formula  space group  functional  second-order elastic constant C66 [GPa]
MgCu2Ga3  P4mm  ML-r²SCAN  33.4